These calculated values have been blurred a little, so none is exact

At the approximate HSE06 level, Ca on the La site next to a Si_Al substitution in rhombohedral LaAlO3 shows a +1/0 level relative to the VBM of 0.57 eV.
According to approximate HSE06, C replacing an O atom next to Zr in place of one Si atom in α-quartz SiO2 (remark: C_O–Zr_Si(+4) has rearranged away from the named sites; C_O–Zr_Si(+4) may not be converged; C_O–Zr_Si(+3) has rearranged away from the named sites; C_O–Zr_Si(+3) may not be converged; the host may rearrange around C_O–Zr_Si(+4); a lower state of C_O–Zr_Si(+4) may be missing) has a transition level above valence band (+4/+3) of -0.01 eV.
According to approximate r2SCAN, W(Ta) diffusing via V(Ta) in Ta (bcc) has an energy barrier for diffusion (excluding formation) (in all three dimensions) of 1.41 eV.
According to approximate HSE06, the Si vacancy beside a B_Si substitution in 4H-SiC (remark: B_Si–v_Si(+1) can rearrange into a lower defect; B_Si–v_Si(0) can rearrange into a lower defect; B_Si–v_Si can rearrange into a lower defect; at or just beyond a band edge in HSE06) has a transition level for +1/0 relative to the VBM of -0.07 eV.
According to approximate HSE06, an extra, interstitial Ni atom beside Sn substituting for Si in silicon (remark: Sn_Si–Ni_i(0) is lower with its parts further apart) has a thermodynamic charge transition level (+1/0) from the valence band of 0.52 eV.
At the approximate HSE06 level, the nearest-neighbour configuration of the As-on-Te substitution and an extra H atom between lattice sites in zinc-blende CdTe [F-43m] shows a binding energy when E_F lies at mid-gap of 1.29 eV.
According to approximate HSE06, a single P vacancy as a nearest neighbour of substitutional Te on the P site in 3C-GaP (remark: Te_P–v_P can rearrange into a lower defect; v_P can rearrange into a lower defect) has a neutral complex dissociation energy of 2.35 eV.
According to approximate HSE06, a complex of Ba on the Hf sublattice and the Lu_Hf substitutional defect at nearest-neighbour separation in m-HfO2 (remark: the host may rearrange around Ba_Hf–Lu_Hf(0); the host may rearrange around Ba_Hf(0)) has a neutral-state association energy of 0.42 eV.
At the approximate HSE06 level, a single Zr atom replacing Al next to the Ti-on-Al substitution in α-Al2O3 shows a E(+1/0) − E_VBM of 5.04 eV.
According to approximate HSE06, He migration by the interstitial mechanism in SiGe [F-43m] (ordered zinc-blende, charge 0) has a diffusion barrier (in all three dimensions) of 0.72 eV.
At the approximate r2SCAN level, Au_i(-1) in hexagonal La2O3 (remark: In r2SCAN a form with the displaced host atom further from the guest, or the host further rearranged, lies up to 0.2 eV below the lowest compact form) shows an energy barrier for diffusion (excluding formation) (within the (0 0 1) plane) of 0.66 eV.
According to approximate HSE06, C on the S sublattice as a nearest neighbour of Ta on the Mo sublattice in bulk 2H-MoS2 has a binding energy (positive if they attract) (Fermi level at the conduction band's bottom) of -0.6 eV.
According to approximate HSE06, N on O's site next to W on Hf's site in Hf0.5Zr0.5O2 in hafnia's polar orthorhombic form, with Hf and Zr in alternate (001) planes (remark: N_O–W_Hf(+5) may not be converged; a level of N_O–W_Hf may be missing) has a binding energy of the pair in charge state +5 of -0.46 eV.
According to approximate HSE06, a nearest-neighbor pair of substitutional phosphorus on the silicon sublattice and substitutional germanium on the silicon sublattice in beta-Si3N4 (remark: Ge_Si–P_Si(-3) has rearranged away from the named sites; some electrons of Ge_Si–P_Si(-3) may be the host's own) has a binding energy (positive if they attract) (Ge_Si(-2) + P_Si(-1) → Ge_Si–P_Si(-3)) of -0.39 eV.
According to approximate HSE06, a complex of a single Cl atom replacing S and a vacancy on the S sublattice at nearest-neighbour separation in bulk 2H-WS2 has a transition level above valence band (+1/0) of 0.11 eV.
At the approximate HSE06 level, N on O's site next to a vacancy of O in hafnon, HfSiO4 (remark: the host may rearrange around N_O–v_O(+6); N_O–v_O(+6) may not be converged) shows a binding energy (attraction positive) for N_O(+4) + v_O(+2) → N_O–v_O(+6) of -1.33 eV.